# Output of a DFT surrogate

ML-r2SCAN+rVV10 with HSE06 band edges run on ZnSe(110) (F-43m) deposited on BiVO₄(11-1) (C2/c) finished: valence band offset (ZnSe relative to BiVO₄) = 1.36 eV